Surrogate-model predictions

[ML-estimated r2SCAN+rVV10] ZrTe2(0001) grown on PrMg(110): ideal work of separation = 1.38 J/m²
[ML-estimated r2SCAN+rVV10] LaBr3(10-10) grown on GaAs(111)B: ideal work of separation = 0.24 J/m²
[ML-estimated r2SCAN+rVV10] Ar(110) grown on MgSiN2(010): ideal work of separation = 0.16 J/m²
[ML-estimated r2SCAN+rVV10] hexagonal NbN(10-12) grown on NbSi2(0001): ideal work of separation = 3.65 J/m²